Please note that all values here are machine-learned estimates of the indicated method's results, not actual calculations or measurements. Some random noise has been added.

This section concerns the Pd(111)/MoB<sub>2</sub>(10-14) junction incorporating carbon at a coverage of 0.62 ML (remark: not checked against measurements), whose relaxed adhesion energy (work per area to split the interface, minimized over which surface keeps the impurity) in surrogate DFT-r2SCAN is 2.7 J m⁻².
For the E_bind (energy cost of separating the pair) for neutral pair from neutral constituents of the (Cl_O + Si_Ge) complex in rutile GeO2 (P42/mnm), surrogate DFT-HSE06 yields about 0.76 eV.
The surrogate DFT-r2SCAN result for the energy of segregation (dopant at the optimal interface site minus dopant in the semiconductor) of an interface between Al (fcc) and Si(100) containing tellurium on the Si sublattice (remark: an idealized interface) is -2.0 eV.
For reference, the surrogate DFT-HSE06 pairing energy (isolated neutral defects minus neutral pair, positive if bound) for the P_W substitutional defect and an added sulfur atom on top of the layer in adjacent positions in the 1L WSe<sub>2</sub> lattice is 0.2 eV.
For reference, the surrogate DFT-HSE06 pair binding strength (energy by which the neutral pair lies below its separate neutral constituents) for tungsten substituting for Mo directly beside the N_S substitutional defect in 1L MoS<sub>2</sub> is about 0.9 eV.
The surrogate DFT-HSE06 prediction for the pairing energy (neutral defects, energy released on pairing) of P on O's site next to Ru on Cu's site in Cu2O (Pn-3m) is about 1.7 eV.
The entry for the interface between Rh(001) and SnO<sub>2</sub>(110) containing hydrogen impurities at 7.0e14 cm⁻² (remark: not checked against measurements) records the surrogate DFT-r2SCAN work of adhesion (energy per area to part the interface into relaxed surfaces, leaving the impurity where the energy is lower) as 0.8 J m⁻².
Q: What is the surrogate DFT-HSE06 binding energy (positive if they attract) (between neutral defects) for substitutional bromine neighboring an interstitial zinc atom in diamond-cubic germanium? A: 2.0 eV.
The table lists the surrogate DFT-r2SCAN segregation energy per dopant atom for titanium at an interstitial site in the interfacial region of a-B<sub>0.9</sub>Hf<sub>0.1</sub>O<sub>1.55</sub>/Si(100) (remark: an idealized interface; a learned potential made the glass) as about -0.54 eV.
For Y on Si's site next to interstitial Cr in beta-Si3N4 (P63/m), the pair binding energy for neutral defects (> 0 is attractive) expected from surrogate DFT-HSE06 is 4.9 eV.
The value we adopt for the surrogate DFT-r2SCAN energy of segregation (dopant at the optimal interface site minus dopant in the semiconductor) of an interstitial vanadium atom at the plane of contact between NbN (rock salt) and Si(100) (remark: an idealized interface) is -2.8 eV.
The surrogate DFT-HSE06 data give the incremental binding energy (separate cluster and interstitial minus the combined complex, all neutral) for the vacancy-dopant cluster GaV in diamond-cubic Ge (Fd-3m) with the oxygen interstitial attached as about 2.07 eV.
The surrogate DFT-r2SCAN number for the dopant segregation energy (best interface site relative to the semiconductor interior, negative if the interface is preferred) of an interface between W and Ge(110) containing antimony on a host lattice site (remark: an idealized interface) is -1.1 eV.
We report the surrogate DFT-r2SCAN interfacial dopant segregation energy for antimony on a host lattice site at the interface of Si(110) with an overlayer of ZrH (remark: an idealized interface) as -1.0 eV.
[surrogate r2SCAN+rVV10] The work of separation after relaxation for an overlayer of Rh(001) on AlF<sub>3</sub>(10-10) with chlorine at an areal density of 12.5 nm^-2 at the buried interface (remark: this method failed a lab check: a work of adhesion's change between two substrates) is about 0.3 J m⁻².
